tetragonal AgCsGa2S4 in I-42m, neutral point defect v_Cs, in the cesium-rich limit; ML-r2SCAN+rVV10; formation energy: 3.4 eV